ML-r²SCAN+U on a learned potential's paths predicts that magnesium vacancy hopping in Ca1 Mg7 O8 (P4/mmm, tetragonal) (ion charge: 2, path: the easiest) has a migration barrier E$_m$ of 1.8 eV.
ML-r²SCAN on a learned potential's paths gives nitrogen vacancy hopping in N16 Ni1 Sr2 Ta1 Zr10 (R$\bar{3}$m, rhombohedral) (path: the easiest) a migration barrier E$_m$ of 2.1 eV.
ML-HSE06 on a learned potential's paths gives tellurium vacancy hopping in GST-124 (GeSb$_2$Te$_4$) (R3m, rhombohedral) (ion charge: -2, path: the easiest) a migration barrier E$_m$ of 1.0 eV.
ML-HSE06 on a learned potential's paths gives barium vacancy hopping in Ba2 Fe1 S6 Ta1 (P2$_1$/c, monoclinic) (ion charge: 2, path: the easiest) a migration barrier E$_m$ of 1.5 eV.
ML-r²SCAN on a learned potential's paths gives Na migration by the vacancy mechanism in Na3TaO4 (C2/c) (charge: 1, path: the easiest) a migration barrier E$_m$ of 0.4 eV.
ML-r²SCAN+U on a learned potential's paths gives zinc vacancy hopping in Fe4 Mg2 O11 Si1 Zn1 (Pnma, orthorhombic) (ion charge: 2, path: the easiest) a migration barrier E$_m$ of 1.0 eV.
ML-r²SCAN on a learned potential's paths gives tantalum vacancy hopping in Si4 Ta5 (P2$_1$/c, monoclinic) (path: the easiest) a migration barrier E$_m$ of 3.0 eV.
ML-HSE06 on a learned potential's paths gives silicon vacancy hopping in O6 Si1 Ti2 (P$\bar{1}$, triclinic) (ion charge: 3, path: the easiest) a migration barrier E$_m$ of 2.0 eV.
ML-r²SCAN on a learned potential's paths predicts that diffusion of interstitial zinc in Mg2 Zn7 (R$\bar{3}$m, rhombohedral) (path: the easiest) has a migration barrier E$_m$ of 0.1 eV.
ML-r²SCAN on a learned potential's paths predicts that diffusion of interstitial nitrogen in C$_{11}$H$_{14}$ClNO$_2$ (P2$_1$, monoclinic) (ion charge: 2, path: the easiest) has a migration barrier E$_m$ of 0.7 eV.
ML-r²SCAN on a learned potential's paths gives oxygen vacancy hopping in monostrontium ruthenate (SrRuO$_3$) (Pnma, orthorhombic) (path: the easiest) a migration barrier E$_m$ of 1.8 eV.
ML-HSE06 on a learned potential's paths predicts that oxygen vacancy hopping in Ca1 Nb4 O11 (P6$_3$22, hexagonal) (ion charge: -2, path: the easiest) has a migration barrier E$_m$ of 0.5 eV.